Estimates, from a fitted model

Columns: ML-estimated band gap energy [electron-volts]; ML-estimated thermal conductivity [W/(m K)]; ML-estimated elastic modulus [GPa]; ML-estimated modulus of rigidity [GPa]
K₄V₂PdO₈ (P-1, no. 2): 1.85 1.63 46.5 18
La₃Te₃N: 1.42 1.28 58 23
Mg₀.₉₇Mn₀.₀₃Ga₂S₄: 3.37 2.78 71 27
NaCd4Ga5S12: 3.03 1.93 50.0 19
La₀.₃₃Bi₁.₆₇Se₃: 0.42 0.65 53 21
Ir₂CuO₄: 0.74 7.7 128 48
Pt₀.₉₈Ge₀.₀₂O₂ (P4₂/mnm, no. 136): 1.30 45.0 224 90
Cs2SnBr0.1Cl5.9: 4.56 0.76 13.3 5.4
CsErCuS₃: 2.01 1.00 57 23
IrBr₄C₁₆N₂: 2.54 3.82 16.7 6.6
TaTlP2O6: 3.69 2.13 54 22
K₂Hg₆S₇: 1.65 0.63 35.4 14
TeSe0.67O0.3I0.009Br0.021: 1.19 0.90 32.0 13
As₅PO₁₀: 4.28 1.86 38.8 16
RbFe₂BiO₅: 1.79 2.64 103 40
CuZn(SeCN)4: 2.87 2.09 20.4 7.9